Surrogate-model predictions

Crystal & Space group & Case & Method & Result \\
\hline
wurtzite ZnO & - & Se_O substitutional defect and substitutional Se on the O site on neighbouring sites & ML-estimated HSE06 & binding energy (positive if they attract) (between neutral defects) 0.05 eV \\
beta-Si3N4 & - & single Fe interstitial as a nearest neighbour of C substituting for Si & surrogate HSE06 & charge-conserving binding energy for C_Si(-1) + Fe_i(0) → C_Si–Fe_i(-1) 2.7 eV \\
monoclinic ZrO2 & P21/c & nearest-neighbour configuration of Hf occupying one Zr site and the Ca_Zr substitutional defect & ML-estimated HSE06 & complex binding energy, Ca_Zr(0) + Hf_Zr(0) → Ca_Zr–Hf_Zr(0) 0.02 eV \\
wurtzite GaN & - & K_Ga-Mo_Ga pair & surrogate HSE06 & binding energy in the neutral charge state 3.66 eV \\